Machine-learning estimates, not calculations

WC(10-11)/NbIr(110) stack
functional: ML-estimated r2SCAN+rVV10
ideal work of separation: 5.36 J/m2

V3Sn(100)/ScN(100) stack
functional: ML-estimated r2SCAN+rVV10
remark: this method failed a lab check: work of separation
ideal work of separation: 2.26 J/m2

Tm(0001)/SrPd2(111) stack
functional: ML-estimated r2SCAN+rVV10
ideal work of separation: 2.54 J/m2

Imm2 Cu2SnTe3(010) on Pm-3m TmMg(110)
functional: ML-estimated r2SCAN+rVV10
ideal work of separation: 1.93 J/m2

VRh3(111)/Ti3AlC2(0001) stack
functional: ML-estimated r2SCAN+rVV10
ideal work of separation: 5.29 J/m2

Cu(100)/IrO2(110) stack
functional: ML-estimated r2SCAN+rVV10
ideal work of separation: 2.52 J/m2

TiAl(110)/Au(110) stack
functional: ML-estimated r2SCAN+rVV10
ideal work of separation: 3.29 J/m2

La-ended La2SiO5(010) covered by TiAl(101)
functional: ML-estimated r2SCAN+rVV10
remark: this method failed a lab check: a work of adhesion's change between two substrates
ideal work of separation: 1.46 J/m2

Fm-3m Cu(111) on P-3m1 AgScSe2(10-12)
functional: ML-estimated r2SCAN+rVV10
remark: this method failed a lab check: work of separation
ideal work of separation: 1.4 J/m2

Cmcm Pd3Te2(110) on Pnma NiSi(001)
functional: ML-estimated r2SCAN+rVV10
ideal work of separation: 2.61 J/m2

SrSnO3(001) covered by Mg(0001)
functional: ML-estimated r2SCAN+rVV10
remark: this method failed a lab check: a work of adhesion's change between two substrates
ideal work of separation: 2.71 J/m2

LaCuOS(001)/CeO2(111) stack
functional: ML-estimated r2SCAN+rVV10
ideal work of separation: 1.08 J/m2

SrHg(100)/InGaP2(001) [zincblende (100)] stack
functional: ML-estimated r2SCAN+rVV10
remark: this method failed a lab check: work of separation
ideal work of separation: 1.85 J/m2

bcc W(100)/HoHg(111) stack
functional: ML-estimated r2SCAN+rVV10
ideal work of separation: 3.47 J/m2

V(100)/Ti(10-10) stack
functional: ML-estimated r2SCAN+rVV10
ideal work of separation: 4.44 J/m2

BaH2(001)/trigonal La2O3(0001) stack
functional: ML-estimated r2SCAN+rVV10
ideal work of separation: 0.84 J/m2

NdSe(100)/Lu2Si2O7(110) stack
functional: ML-estimated r2SCAN+rVV10
remark: this method failed a lab check: work of separation
ideal work of separation: 0.88 J/m2

MoN(10-10)/TiAlN2(001) [rock salt (100)] stack
functional: ML-estimated r2SCAN+rVV10
ideal work of separation: 3.55 J/m2

Sb2Te(0001)/PdHg(101) stack
functional: ML-estimated r2SCAN+rVV10
ideal work of separation: 1 J/m2

NbSe2(0001)/CaH2(001) stack
functional: ML-estimated r2SCAN+rVV10
remark: this method failed a lab check: work of separation
ideal work of separation: 0.79 J/m2

Fe(110) on LiGaO2(010) (β-NaFeO2 structure)
functional: ML-estimated r2SCAN+rVV10
remark: this method failed a lab check: a work of adhesion's change between two substrates
ideal work of separation: 2.01 J/m2

Pt2Si(101)/Ni2In3(10-10) stack
functional: ML-estimated r2SCAN+rVV10
ideal work of separation: 2.62 J/m2

ZnSb2O6(100)/SrS(100) stack
functional: ML-estimated r2SCAN+rVV10
ideal work of separation: 0.77 J/m2

NdHg(110)/Sc2Si2O7(110) stack
functional: ML-estimated r2SCAN+rVV10
remark: this method failed a lab check: work of separation
ideal work of separation: 0.99 J/m2